Machine-learning estimates (not calculations)

We ran ML-DD-RSH-CAM on F on S's site in Sr2Ca2Bi2S in I4/mmm (remark: further charges may be stable) and found that its transition level above valence band (+1/0) is 1.32 eV.
When glassy Ge0.19Si0.07Sb0.09Se0.29S0.36 is calculated with ML-hybrid DFT (HSE06) (remark: a learned potential made the glass), the predicted gap without tail states is 2.62 eV.